Estimates from a network trained on simulations for materials that may not exist (not calculations):

Within ML-r²SCAN, the (100) surface of ZnSO4 [I-4] is found to have an ionisation energy of 8.7 eV.